Surrogate-model predictions

ML-predicted HSE predicts that the K_Hf-Mn_Hf associate in baddeleyite-type HfO2 (remark: shallow levels aren't counted) has a charge-state transition level (-/2-) under the CBM of 3.81 eV.